Rb2Re3N6H [P63/mcm]
functional: ML-r²SCAN+rVV10
formation energy: -0.29 eV per atom

TbRh2Sn4 [Pnma]
functional: ML-DFT (r2SCAN)
formation energy: -0.63 eV per atom